Calculated results with some random noise added

According to approximate HSE06, the As vacancy in zinc-blende AlAs [F-43m] has a transition level above valence band (+3/+1) of 0.09 eV.
According to approximate HSE06, O on the N site beside substitutional Al on the Ga sublattice in wurtzite GaN [P63mc] has a binding energy with pair and constituents neutral of 0.12 eV.
According to approximate HSE06, a vacant Se site directly beside interstitial H in zinc-blende ZnSe (remark: at or just beyond a band edge in HSE06) has a transition level for +3/+1 relative to the VBM of -0.24 eV.
At the approximate HSE06 level, Ga on Si's site next to interstitial Cr in diamond cubic Si [Fd-3m] shows a pair binding energy at total charge +1 of 1.05 eV.
According to approximate HSE06 hybrid DFT, vanadium migration by the interstitial mechanism in SiC [P63mc] (4H, charge +2, unpaired electrons: 3) has a migration barrier (within the (0 0 1) plane) of 3.42 eV.
According to approximate HSE06, nitrogen replacing an oxygen atom in HfZrO4 [Pc] (an ordered alloy) has a transition level for +3/+2 relative to the VBM of 1.81 eV.
At the approximate HSE06 level, N substituting O and migrating via a O vacancy with charge +1 in garnet Y3Al5O12 shows a diffusion barrier (in all three dimensions) of 1.08 eV.
At the approximate HSE06 level, N replacing a P atom beside a N atom occupying a P site in zinc-blende InP [F-43m] shows a binding energy when E_F lies at the conduction band's bottom of -0.16 eV.
According to approximate HSE06, N at a site normally held by O immediately neighbouring a single Al atom replacing In in bixbyite In2O3 has a transition level above valence band (+2/+1) of 1.71 eV.
At the approximate HSE06 level, a complex of substitutional C on the Si sublattice and Ga in place of one Si atom in SiGe, ordered as zinc blende (the real alloy is random) (remark: C_Si–Ga_Si(-1) can rearrange into a lower defect; C_Si(0) can rearrange into a lower defect) shows a complex binding energy with E_F at the valence band's top of 0.06 eV.
According to approximate r2SCAN, diffusing Pt interstitials in charge state 0 in monoclinic ZrO2 (remark: The lowest form's or the saddle's largest moves, in the smaller cell and then in HSE06, add up to over 0.8 Å, so HSE06's value is less sure) has a kinetic barrier to long-range diffusion (within the (1 0 0) plane) of 2.41 eV.
At the approximate HSE06 level, the fluorine vacancy in fluorite CaF2 shows a +1/0 level, VBM-referenced of 7.03 eV.
At the approximate HSE06 level, the Zn_Sn-H_i complex in rutile SnO2 shows a Fermi-level-dependent binding energy at the conduction band's bottom of 1.54 eV.
At the approximate HSE06 level, an interstitial H atom with an extra O atom between lattice sites as its nearest neighbour in α-Al2O3 [R-3c] shows a binding energy (positive if they attract) (H_i(+1) + O_i(0) → H_i–O_i(+1)) of 0.73 eV.
According to approximate HSE06, substitutional magnesium on the aluminum sublattice next to a Sr_La substitution in rhombohedral LaAlO3 (remark: the host may rearrange around Mg_Al–Sr_La(+2); the host may rearrange around Mg_Al–Sr_La(+1)) has a transition level above valence band (+2/+1) of 0.02 eV.
At the approximate HSE06 level, substitutional Li on the Mg sublattice in MgO [Fm-3m] shows a location of ε(0/-1) above the valence band edge of 0.36 eV.
According to approximate HSE06, the nearest-neighbour pair of a single F interstitial and interstitial H in α-quartz SiO2 (remark: F_i can rearrange into a lower defect) has a binding energy (positive if they attract) (F_i(0) + H_i(+1) → F_i–H_i(+1)) of 0.13 eV.
At the approximate HSE06 level, a Si_Ga substitution next to an In vacancy in crystalline InGaZnO4, with Ga and Zn ordered in rows (remark: Si_Ga–v_In(0) can rearrange into a lower defect; Si_Ga–v_In can rearrange into a lower defect; the host may rearrange around v_In(0)) shows a binding energy in the neutral charge state of 2.53 eV.
According to approximate HSE06, the N_O-N_O pair in wurtzite ZnO (remark: the host may rearrange around N_O–N_O(+3)) has a ε(+3/+2) referenced to the valence band edge of 0.95 eV.
According to approximate HSE06, As on Ge's site next to As on Ge's site in diamond-cubic Ge [Fd-3m] has a complex binding energy, As_Ge(+1) + As_Ge(+1) + 2 e⁻ → As_Ge–As_Ge(0) of -0.09 eV.
According to approximate HSE06, the nearest-neighbour configuration of P at a site normally held by Si and substitutional B on the Si site in sinoite (Si2N2O) has a 0/-2 charge-state transition energy above the VBM of 4.92 eV.
At the approximate HSE06 level, the nearest-neighbour pair of a single Li interstitial and one Zn atom in place of a host Ga atom in monoclinic Ga2O3 shows a binding energy (positive if they attract) (Zn_Ga(-1) + Li_i(+1) → Zn_Ga–Li_i(0)) of 1 eV.
According to approximate HSE06, a single O vacancy as a nearest neighbour of Ti substituting for Hf in monoclinic HfO2 has a thermodynamic charge transition level (-1/-2) from the valence band of 4.98 eV.
At the approximate HSE06 level, Sc on Al's site next to a vacancy of N in 2H-AlN shows a pair binding energy (Sc_Al(0) + v_N(0) → Sc_Al–v_N(0)) of 0.73 eV.